Surrogate-model predictions (not calculations)

[an ML model of a dielectric-dependent hybrid + SOC] junction between PbHf0.75Ge0.25O3 and K0.5Ag0.5TaO3, coherently strained to (001)-oriented KTaO3 (remark: this method failed a lab check): conduction-band offset (second layer minus the first layer) = -0.14 eV
[an ML model of a dielectric-dependent hybrid + SOC] junction between Y0.5Bi0.5ScO3 and BaSn0.5Ge0.5O3, coherently strained to (001)-oriented SrHfO3 (remark: this method failed a lab check): conduction-band offset (second layer minus the first layer) = -3.08 eV
[an ML model of a dielectric-dependent hybrid + SOC] junction between LaSc0.25Y0.75O3 and PbHf0.75Ti0.25O3, coherently strained to (001)-oriented BiSc0.25In0.75O3 (remark: this method failed a lab check): conduction-band offset (second layer minus the first layer) = -2.61 eV
[an ML model of a dielectric-dependent hybrid + SOC] β-Al1.5Ga0.5O3/β-Al0.5In0.25Ga1.25O3 on β-Ga2O3(−201) (remark: this method failed a lab check): conduction-band offset (second layer minus the first layer) = -0.93 eV
[an ML model of a dielectric-dependent hybrid + SOC] β-Al1.25Ga0.75O3/β-Al1.5Ga0.5O3 on β-Ga2O3(010) (remark: this method failed a lab check): conduction-band offset (second layer minus the first layer) = 0.18 eV
[an ML model of a dielectric-dependent hybrid + SOC] junction between SrHf0.25Sn0.75O3 and Ba0.5Ca0.5TiO3, coherently strained to (001)-oriented LaScO3 (remark: this method failed a lab check): conduction-band offset (second layer minus the first layer) = -1.18 eV
[an ML model of a dielectric-dependent hybrid + SOC] junction between KTa0.5Nb0.5O3 and BiScO3, coherently strained to (001)-oriented PrScO3 (remark: this method failed a lab check): conduction-band offset (second layer minus the first layer) = 0.90 eV
[an ML model of a dielectric-dependent hybrid + SOC] junction between SrHfO3 and SrHf0.75Sn0.25O3, coherently strained to (001)-oriented Ba0.5Sr0.5ZrO3 (remark: this method failed a lab check): conduction-band offset (second layer minus the first layer) = 0.10 eV
[an ML model of a dielectric-dependent hybrid + SOC] β-AlIn0.25Ga0.75O3/β-Al1.25In0.5Ga0.25O3 on β-Ga2O3(010) (remark: this method failed a lab check): conduction-band offset (second layer minus the first layer) = -0.22 eV
[an ML model of a dielectric-dependent hybrid + SOC] junction between SrZrO3 and SrGeO3, coherently strained to (001)-oriented SrTiO3 (remark: this method failed a lab check): conduction-band offset (second layer minus the first layer) = -3.16 eV
[an ML model of a dielectric-dependent hybrid + SOC] Ba0.5Pb0.5SnO3/PbSnO3 on Sr0.5Pb0.5HfO3(001) (remark: this method failed a lab check): conduction-band offset (second layer minus the first layer) = 0.48 eV
[an ML model of a dielectric-dependent hybrid + SOC] junction between NaTaO3 and K0.5Na0.5TaO3, coherently strained to (001)-oriented SrTiO3 (remark: this method failed a lab check): conduction-band offset (second layer minus the first layer) = -0.30 eV
[an ML model of a dielectric-dependent hybrid + SOC] junction between KTaO3 and KTa0.25Nb0.75O3, coherently strained to (001)-oriented AgNbO3 (remark: this method failed a lab check): conduction-band offset (second layer minus the first layer) = -0.61 eV
[an ML model of a dielectric-dependent hybrid + SOC] β-Al0.75Ga1.25O3/β-In0.5Ga1.5O3 on β-In0.25Ga1.75O3(010) (remark: this method failed a lab check): conduction-band offset (second layer minus the first layer) = -1.13 eV
[an ML model of a dielectric-dependent hybrid + SOC] junction between KTaO3 and LaGa0.25Sc0.75O3, coherently strained to (001)-oriented Sr0.5Pb0.5SnO3 (remark: this method failed a lab check): conduction-band offset (second layer minus the first layer) = 2.67 eV
[an ML model of a dielectric-dependent hybrid + SOC] Sr0.5Pb0.5Hf0.75Sn0.25O3/PbZr0.75Hf0.25O3 on BiScO3(001) (remark: this method failed a lab check): conduction-band offset (second layer minus the first layer) = -0.96 eV